Crystal & Symmetry & Theory & Total infrared intensity [km/mol] \\
\hline
Sr$_3$Sn$_2$BiTe$_4$PtAu & P$\bar{1}$ & ML-r2SCAN+rVV10 and r2SCAN & 2119 \\
barium metavanadate (BaV$_2$O$_6$) & P2$_1$/c & ML-r2SCAN & 13106 \\
Ag$_2$RaSiSe$_3$S & Cm & ML-r2SCAN+rVV10 and r2SCAN & 1864 \\
SbPd$_2$Ru$_2$F$_{15}$ & R3m & ML-PBEsol+U & 6318 \\
Rh$_2$Co$_2$Cl$_3$F$_9$ & Pmc2$_1$ & ML-PBEsol+U & 4313 \\
Fr4K2Rh3BrCl2O12 & P1 & ML-r2SCAN & 7065 \\
AgTaKFrTe$_4$ & Cm & ML-r2SCAN+rVV10 and r2SCAN & 431 \\
BiO$_5$As & C2/c & ML-r2SCAN+rVV10 and r2SCAN & 5474 \\
CuSrPS$_4$ & I$\bar{4}$ & ML-r2SCAN+rVV10 and r2SCAN & 2030 \\
ScKAs$_2$O$_7$ & C2 & ML-r2SCAN & 8207 \\
Zn$_2$SeS & P2/m & ML-r2SCAN+rVV10 and r2SCAN & 856 \\
SrAg2ZnF8 & P-1 & ML-r2SCAN and HSE06 & 2660 \\